Estimated by a model fitted to DFT

[surrogate HSE06] monoclinic HfO2 in P21/c, magnesium on the hafnium site next to molybdenum on the hafnium site: binding energy with pair and constituents neutral = 4.34 eV